crystal	symmetry	system	functional	migration barrier [eV]
In2MoZr3	I-4m2, tetragonal	Zr diffusing interstitially, path: the easiest	ML-r2SCAN+rVV10 on a learned potential's paths	0.42